Q: What does ML-r2SCAN+rVV10 with HSE06 band edges give for cubic Gd2O3 (110) contacted by cubic YB12 (100) (remark: this method failed a lab check; 4f levels left out)?
A: The Schottky barrier height for electrons is 1.5 eV.

Task: estimate the ML-r2SCAN+rVV10 with HSE06 band edges result for cubic CdSe (110) contacted by hexagonal LaCu2 (10-10) (remark: this method failed a lab check).
Answer: Schottky barrier height for electrons -0.2 eV

Task: estimate the ML-r2SCAN+rVV10 with HSE06 band edges result for P63/mmc Nb4AlC3(0001) on P21/c La2Si2O7(011) (remark: this method failed a lab check).
Answer: Schottky barrier height for electrons 2.8 eV

Task: estimate the ML-r2SCAN+rVV10 with HSE06 band edges result for monoclinic Ga2S3 (010) contacted by hexagonal Cr2AlC (10-10) (remark: this method failed a lab check).
Answer: Schottky barrier height for electrons 1.2 eV

Q: What does ML-r2SCAN+rVV10 with HSE06 band edges give for Fm-3m Cu(100) on P4/nmm CaHI(001) (remark: this method failed a lab check)?
A: The Schottky barrier height for electrons is 0.9 eV.

Q: What does ML-r2SCAN+rVV10 with HSE06 band edges give for tetragonal CuAlS2 (101) contacted by hexagonal RhTe (10-10) (remark: this method failed a lab check)?
A: The Schottky barrier height for electrons is 2.0 eV.

Q: What does ML-r2SCAN+rVV10 with HSE06 band edges give for tetragonal GdVO4 (110) contacted by orthorhombic Ag3Sn (100) (remark: this method failed a lab check; 4f levels left out)?
A: The Schottky barrier height for electrons is 0.4 eV.

Q: What does ML-r2SCAN+rVV10 with HSE06 band edges give for cubic BaO (100) contacted by hexagonal NiSb (10-10) (remark: this method failed a lab check)?
A: The Schottky barrier height for electrons is 2.0 eV.

Task: estimate the ML-r2SCAN+rVV10 with HSE06 band edges result for Im-3m Cs(100) on P21/c Bi2O3(010) (remark: this method failed a lab check).
Answer: Schottky barrier height for electrons 0.3 eV

Q: What does ML-r2SCAN+rVV10 with HSE06 band edges give for trigonal Te (10-10) contacted by cubic Ca (111) (remark: this method failed a lab check)?
A: The Schottky barrier height for electrons is 0.2 eV.

Task: estimate the ML-r2SCAN+rVV10 with HSE06 band edges result for 6H SiC (10-10) contacted by orthorhombic YGe (010) (remark: this method failed a lab check).
Answer: Schottky barrier height for electrons 1.6 eV

Task: estimate the ML-r2SCAN+rVV10 with HSE06 band edges result for monoclinic Ga2Se3 (010) contacted by cubic TiTc (100) (remark: this method failed a lab check).
Answer: Schottky barrier height for electrons 0.9 eV

Task: estimate the ML-r2SCAN+rVV10 with HSE06 band edges result for P63/mmc Ho(0001) on I4/mmm Pr2O2Te(101), fit 2 (remark: this method failed a lab check; 4f levels left out).
Answer: Schottky barrier height for electrons 0.3 eV

Q: What does ML-r2SCAN+rVV10 with HSE06 band edges give for tetragonal TeO2 (101) contacted by orthorhombic Ru5Si3 (100) (remark: this method failed a lab check)?
A: The Schottky barrier height for electrons is 1.7 eV.

Task: estimate the ML-r2SCAN+rVV10 with HSE06 band edges result for orthorhombic RuGa2 (111) contacted by cubic Nb (110), lattice match 2 (remark: this method failed a lab check).
Answer: Schottky barrier height for electrons 0.8 eV

Q: What does ML-r2SCAN+rVV10 with HSE06 band edges give for orthorhombic SrZrO3 (001) contacted by orthorhombic TaNi3 (010) (remark: this method failed a lab check)?
A: The Schottky barrier height for electrons is 1.2 eV.

Task: estimate the ML-r2SCAN+rVV10 with HSE06 band edges result for trigonal PtS2 (0001) contacted by orthorhombic YSi (111), lattice match 2 (remark: this method failed a lab check).
Answer: Schottky barrier height for electrons 0.6 eV

Q: What does ML-r2SCAN+rVV10 with HSE06 band edges give for rhombohedral SrCN2 (01-12) contacted by tetragonal ZrSiS (001) (remark: this method failed a lab check)?
A: The Schottky barrier height for electrons is 2.9 eV.

Q: What does ML-r2SCAN+rVV10 with HSE06 band edges give for rhombohedral Ga2O3 (0001) contacted by cubic PtAl (111) (remark: this method failed a lab check)?
A: The Schottky barrier height for electrons is 0.9 eV.

Q: What does ML-r2SCAN+rVV10 with HSE06 band edges give for rhombohedral BaTiO3 (11-20) contacted by cubic Ca (110) (remark: this method failed a lab check)?
A: The Schottky barrier height for electrons is 0.2 eV.

Q: What does ML-r2SCAN+rVV10 with HSE06 band edges give for monoclinic SrBi2O4 (100) contacted by cubic PrPt2 (110) (remark: this method failed a lab check; 4f levels left out)?
A: The Schottky barrier height for electrons is 0.4 eV.

Q: What does ML-r2SCAN+rVV10 with HSE06 band edges give for trigonal CaMg2Sb2 (10-11) contacted by cubic Fe3Al (111) (remark: this method failed a lab check)?
A: The Schottky barrier height for electrons is 0.4 eV.

Task: estimate the ML-r2SCAN+rVV10 with HSE06 band edges result for trigonal BaMg2Bi2 (0001) contacted by tetragonal WSi2 (110) (remark: this method failed a lab check).
Answer: Schottky barrier height for electrons 0.3 eV

Task: estimate the ML-r2SCAN+rVV10 with HSE06 band edges result for P6/mmm YSi2(11-20) on Pnma Ca2Si(001) (remark: this method failed a lab check).
Answer: Schottky barrier height for electrons 0.5 eV

Q: What does ML-r2SCAN+rVV10 with HSE06 band edges give for Fm-3m LuS(100) on Cmce BaB2Se6(001) (remark: this method failed a lab check)?
A: The Schottky barrier height for electrons is 0.9 eV.

Task: estimate the ML-r2SCAN+rVV10 with HSE06 band edges result for cubic KNiF3 (110) contacted by orthorhombic TiSi (210) (remark: this method failed a lab check).
Answer: Schottky barrier height for electrons 2.0 eV

Task: estimate the ML-r2SCAN+rVV10 with HSE06 band edges result for Fm-3m LaTe(100) on P63mc AlN(10-10) (remark: this method failed a lab check).
Answer: Schottky barrier height for electrons 2.2 eV

Task: estimate the ML-r2SCAN+rVV10 with HSE06 band edges result for cubic C (110) contacted by hexagonal WB2 (0001), lattice match 3 (remark: this method failed a lab check).
Answer: Schottky barrier height for electrons 4.4 eV

Task: estimate the ML-r2SCAN+rVV10 with HSE06 band edges result for P63/mmc Er(0001) on Fm-3m CaS(100) (remark: this method failed a lab check; 4f levels left out).
Answer: Schottky barrier height for electrons 0.2 eV

Task: estimate the ML-r2SCAN+rVV10 with HSE06 band edges result for monoclinic AlGa3N4 (010) [wurtzite (11-20)] contacted by cubic Cr (111) (remark: this method failed a lab check).
Answer: Schottky barrier height for electrons 1.2 eV

Task: estimate the ML-r2SCAN+rVV10 with HSE06 band edges result for hexagonal InGaO3 (11-20) contacted by cubic Co2FeGa (111) (remark: this method failed a lab check).
Answer: Schottky barrier height for electrons 0.2 eV

Q: What does ML-r2SCAN+rVV10 with HSE06 band edges give for cubic MgRh2O4 (110) contacted by hexagonal Ti2AlN (0001) (remark: this method failed a lab check)?
A: The Schottky barrier height for electrons is 1.4 eV.